Surrogate-model predictions for materials that may not exist (not simulated directly)

With ML-r2SCAN, quasi-harmonic to first order, we obtain for SrScGaO4 (strontium scandium gallium oxide) in R3m an αV/3 at 300 K (r2SCAN) of 8 ppm/K.

With ML-DFT-PBEsol, we obtain for the (10-14) surface of Ti-Zn compound Ti2Zn in R3m a work function φ of 3.8 eV.

With ML-r2SCAN and r2SCAN+rVV10, we obtain for SrIF in P4/nmm an εs of 8.

Calculations on the a-HfO2–crystalline Pt3Au interface, with 7 O/nm² at the interface with ML-DFT-r2SCAN (remark: a learned potential made the glass; this method failed a lab check) yield a metal gate effective work function of 6.4 eV.

With ML-DFT-r2SCAN, we obtain for the (001) surface of Li2FeO(BO3) in P21/c (from the bulk band edges) an IP of 5.9 eV.

With ML-r2SCAN+rVV10 with HSE06 band edges, we obtain for the point defect Gd(W) in Li2WS4 (lithium tungsten sulfide) in I-42m (remark: further charges may be stable; 4f levels left out) an ε(+/0) − Ev of 0.9 eV.

Calculations on the amorphous SiO2/HfO2 interface modified by an oxide layer of 50 at.% Ba and 50 at.% Tl on a cation basis with ML-DFT-r2SCAN (remark: a learned potential made the glass; this method failed a lab check; the HfO2 is largely crystalline) yield a ΔVth of -1.28 V.

Calculations on the Fe-In-Ga compound Fe2InGa in P4/mmm with ML-DFT-r2SCAN yield a plasma frequency of 3.9 eV.

Calculations on interstitial O (O(i)) diffusion in BaCe2O4 (barium cerium oxide) in Cmcm (path: the easiest) with ML-r2SCAN on a learned potential's paths yield a barrier height for migration of 0.6 eV.

With ML-DFT-r2SCAN, we obtain for the (001) surface of PbYb2Se4 in Pnma a work function φ of 5.3 eV.

With ML-DFT-r2SCAN, we obtain for amorphous As83Al17 oxynitride with 37% N (remark: a learned potential made the glass) an estimated band gap Eg including band-tail states of 2.5 eV.

With ML-DFT-r2SCAN, we obtain for EuAsS3 in P21/c (at T = 300 K) a κL (isotopically pure) of 1.2 W/mK.